Estimated by a model fitted to DFT

cubic Fe<sub>3</sub>Si(110)/cubic LaRh<sub>2</sub>(100); estimated r2SCAN+rVV10; W<sub>sep</sub> 3.34 J/m2
tetragonal Fe<sub>2</sub>B(001)/monoclinic InNbO<sub>4</sub>(010); estimated r2SCAN+rVV10 (remark: this method failed a lab check: work of separation); W<sub>sep</sub> 1.76 J/m2